Values estimated by a neural network for materials that may not exist (not simulated directly)

At the ML-DFT-r2SCAN level, Ni2LaB2 in I4/mmm, no. 139 shows an Im ε_inter at ħω = 2 eV of 15.
At the ML-DFT-r2SCAN level, Pt5Ca2Si4 in Cmce, no. 64 shows an Im ε_inter at ħω = 2 eV of 14.
At the ML-DFT-r2SCAN level, Bi4InSc3Sr2 in P-4m2, no. 115 shows an Im ε_inter at ħω = 2 eV of 12.
At the ML-DFT-r2SCAN level, ZrTi2Rh2Y3 in Amm2 shows an Im ε_inter at ħω = 2 eV of 19.
According to ML-DFT-r2SCAN, Sn5Cu4Ga6YLa2 in Cmmm, no. 65 has an Im ε_inter at ħω = 2 eV of 26.
At the ML-DFT-r2SCAN level, Y5ZnCu4Si4Ir3 in P-4, no. 81 shows an Im ε_inter at ħω = 2 eV of 17.
According to ML-DFT-r2SCAN, Mg5Ag4Y2 in Immm, no. 71 has an Im ε_inter at ħω = 2 eV of 11.
According to ML-DFT-r2SCAN, AgNi2Si in P3m1, no. 156 has an Im ε_inter at ħω = 2 eV of 12.